# Approximate values from a learned model for known or invented materials

formula & symmetry & functional & compression modulus [GPa] \\
\hline
Pr2Pd2Ge3 & Cmcm & ML-DFT (r2SCAN) & 102 \\